{"formula": "tetragonal CoIn₂Te₄", "sg": "No. 121", "case": "Ca at an interstitial site", "xc": "an ML model of the study of a defect (r2SCAN+rVV10, against HSE06's band edges)", "remark": "further charges may be stable", "defect formation energy for a midgap Fermi level, minimized over the allowed atomic chemical potentials [eV]": 1.70}